# Neural-network predictions for possibly hypothetical materials

When P2AgCuAl4 (Amm2) is calculated with ML-r2SCAN meta-GGA, the reflectivity (450 nm) is 48.4 %.